Machine-learning estimates for possibly hypothetical materials.

Crystal, Symmetry, Theory, Predicted band gap [eV]
In5Pt2Sn, Cccm, ML-DFT-r2SCAN, 0.0